Formula & Space group & Theory & Direct-transition absorption onset at α = 1 × 10⁴ cm⁻¹ [eV] \\
\hline
monoclinic Mn$_3$O$_8$Sn & No. 3 & ML-r2SCAN+U shifted to the HSE06 gap & 2.53 \\
orthorhombic Br$_3$Cl & No. 38 & ML-r2SCAN+rVV10 shifted to the HSE06 gap & 2.95 \\
monoclinic Sb$_2$Te$_5$ & No. 12 & ML-r2SCAN+rVV10 shifted to the HSE06 gap & 0.95 \\
triclinic C$_{11}$H$_{10}$Sn$_4$O$_3$Se$_2$ & No. 2 & ML-r2SCAN+rVV10 shifted to the HSE06 gap & 2.73 \\
monoclinic caesium hexachlorotantalate & No. 15 & ML-r2SCAN+rVV10 shifted to the HSE06 gap & 4.11 \\
Na2PbSiSe3S & Cm & ML-r2SCAN shifted to the HSE06 gap & 2.52 \\
monoclinic O$_8$ReVZn$_2$ & No. 5 & ML-r2SCAN shifted to the HSE06 gap & 3.87 \\
triclinic C$_{12}$H$_{19}$BiCl$_2$As$_2$ & No. 2 & ML-r2SCAN shifted to the HSE06 gap+SOC & 3.71 \\